These calculated values have been blurred a little, so none is exact

{"formula": "ferroelectric orthorhombic hafnium oxide", "case": "complex formed by F incorporated on the O sublattice and N incorporated on the O sublattice (FO–NO)", "xc": "approximate HSE06", "binding energy for neutral defects (energy cost of separating the pair) [eV]": 3.84}
{"formula": "4H-silicon carbide", "case": "complex formed by Al incorporated on the Si sublattice and a missing Si atom (AlSi–VSi)", "xc": "approximate HSE06", "remark": "Al_Si–v_Si(-1) can rearrange into a lower defect; Al_Si–v_Si can rearrange into a lower defect; v_Si can rearrange into a lower defect", "binding energy for (Al_Si–v_Si)[1−] from Al_Si[1−] + v_Si[0] (energy cost of separating the pair) [eV]": -0.54}